Surrogate-model predictions

{"compound": "m-hafnia", "system": "Hf-on-O antisite adjacent to interstitial Li", "method": "surrogate HSE06 hybrid DFT", "remark": "shallow levels aren't counted", "(+2/+3) defect level above the top of the valence band [eV]": 3.46}
{"compound": "monoclinic ZrO2", "space_group": "P21/c", "system": "W on Zr's site next to interstitial Ni", "method": "ML-HSE06 hybrid DFT", "remark": "shallow levels aren't counted", "(+2/+3) defect level above the top of the valence band [eV]": 2.52}
{"compound": "θ-aluminum oxide", "space_group": "#12", "system": "Al-site Y adjacent to interstitial H", "method": "ML-estimated HSE06 hybrid DFT", "remark": "shallow levels aren't counted", "(-1/+1) defect level below the bottom of the conduction band [eV]": 2.31}
{"compound": "germanium (Ge)", "system": "substitutional Te adjacent to interstitial Mn", "method": "ML-estimated HSE06 hybrid DFT", "pair binding energy (E_F = E_v + E_g/2, energy cost of separating the pair) [eV]": -0.06}
{"compound": "4H-silicon carbide", "system": "diffusion of interstitial Cd, +2 charge state", "method": "ML-r2SCAN meta-GGA", "migration barrier [eV]": 1.35}
{"compound": "α-quartz silica", "system": "diffusion of interstitial Te, +2 charge state", "method": "ML-HSE06 hybrid DFT", "migration barrier [eV]": 0.55}
{"compound": "α-quartz GeO2", "space_group": "P3121", "system": "Ca on Ge's site next to Ga on Ge's site", "method": "surrogate HSE06 hybrid DFT", "remark": "shallow levels aren't counted", "(-2/-1) defect level above the top of the valence band [eV]": 3.14}
{"compound": "bixbyite indium(III) oxide", "system": "In-site B adjacent to In-site Mo", "method": "ML-estimated HSE06 hybrid DFT", "remark": "shallow levels aren't counted", "(+1/+2) defect level above the top of the valence band [eV]": 2.44}
{"compound": "silicon (Si)", "system": "substitutional C adjacent to a native Si interstitial", "method": "ML-HSE06 hybrid DFT", "remark": "shallow levels aren't counted", "(-1/0) defect level above the top of the valence band [eV]": 1.02}
{"compound": "orthorhombic disilicon dinitride oxide", "system": "diffusion of interstitial Pd, +2 charge state", "method": "ML-estimated r2SCAN meta-GGA", "migration barrier [eV]": 0.56}